These calculated values have been blurred a little, so none is exact

According to approximate HSE06, a silicon–nitrogen defect pair (Si_Y–N_O) in C-type yttrium(III) oxide has a binding energy (positive if they attract) (N_O(-1) + Si_Y(+1) → N_O–Si_Y(0)) of 1.19 eV.
According to approximate HSE06, a fluorine–carbon defect pair (F_O–C_O) in β-gallia (remark: the host may rearrange around C_O–F_O(+3); the host may rearrange around C_O(+2)) has a binding energy (positive if they attract) (C_O(+2) + F_O(+1) → C_O–F_O(+3)) of -0.46 eV.
At the approximate HSE06 level, a vacancy–aluminum defect pair (Vac_Ga–Al_Zn) in IGZO (P2/m) (an ordered alloy) (remark: the host may rearrange around Al_Zn–v_Ga(+1); Al_Zn–v_Ga can rearrange into a lower defect; the host may rearrange around v_Ga(0); v_Ga can rearrange into a lower defect) shows a binding energy (positive if they attract) (Fermi level at the valence band's top) of 0.46 eV.
At the approximate HSE06 level, Ge on In's site next to N on O's site in bixbyite In2O3 (Ia-3) (remark: the host may rearrange around Ge_In–N_O(+5); Ge_In–N_O(+5) may not be converged; N_O(+5) may not be converged) shows a binding energy (positive if they attract) (Fermi level at the host's own trapped hole's level) of -1.04 eV.
According to approximate HSE06, a vacancy–boron defect pair (Vac_C–B_C) in 4H-silicon carbide has a binding energy (positive if they attract) (between neutral defects) of 1.45 eV.
At the approximate HSE06 level, an indium–indium defect pair (In_Sn–In_Sn) in rutile stannic oxide shows a binding energy (positive if they attract) (Fermi level at the valence band's top) of -0.21 eV.
At the approximate HSE06 level, a hydrogen–carbon defect pair (Hᵢ–C_O) in HZO (Pc) (an ordered alloy) (remark: the host may rearrange around C_O–H_i(+7); C_O–H_i(+7) may not be converged; the host may rearrange around C_O(+6); C_O(+6) may not be converged) shows a binding energy (positive if they attract) (Fermi level at the host's own trapped hole's level) of -0.78 eV.
According to approximate HSE06, F on O's site next to F on O's site in alpha-quartz SiO2 (P3221) has a binding energy (positive if they attract) (Fermi level at the valence band's top) of -0.69 eV.
According to approximate HSE06, a nitrogen–nitrogen defect pair (Nᵢ–Nᵢ) in gallium(III) nitride has a binding energy (positive if they attract) (Fermi level at the valence band's top) of 0.57 eV.
According to approximate HSE06, a copper–arsenic defect pair (Cu_Ga–As_Ga) in gallium(III) arsenide has a binding energy (positive if they attract) (Fermi level at the valence band's top) of 1.29 eV.
According to approximate HSE06, a hafnium–hafnium defect pair (Hf_Al–Hf_Al) in theta-aluminium oxide (remark: the host may rearrange around Hf_Al–Hf_Al(-1)) has a binding energy (positive if they attract) (Hf_Al(-1) + Hf_Al(0) → Hf_Al–Hf_Al(-1)) of 0.8 eV.
According to approximate HSE06, C on O's site next to Ca on Zr's site in monoclinic ZrO2 (P21/c) (remark: the host may rearrange around Ca_Zr(0)) has a binding energy (positive if they attract) (between neutral defects) of 4.24 eV.